Machine-learning estimates:

formula	symmetry	functional	electrical resistivity times electron mean free path (ρ·λ) for transport along the best axis [×10⁻¹⁶ Ω m²]
Sc4CoCu2	R-3m	ML-r²SCAN	17.0
YGaSb	P4/nmm	ML-r²SCAN	15.6
Cu7Zn2Al2	Imm2	ML-r²SCAN	8.6
CuNi3Ca3	Cmcm	ML-r²SCAN	16.6